Rough figures, taken from calculations and perturbed at random

According to approximate HSE, a S$_{\mathrm{O}}$-N$_{\mathrm{i}}$ pair in monoclinic hafnium(IV) oxide (space group P2$_{1}$/c, monoclinic) (remark: S_O–N_i(-3) may not be converged; S_O–N_i can rearrange into a lower defect; N_i(-3) can rearrange into a lower defect; the host may rearrange around N_i(-3); N_i can rearrange into a lower defect; a level of S_O–N_i may be missing) has an E$_{b}$ for (S$_{\mathrm{O}}$-N$_{\mathrm{i}}$)$^{3-}$ from S$_{\mathrm{O}}^{0}$ + N$_{\mathrm{i}}^{3-}$ (> 0 is attractive) of 0.21 eV.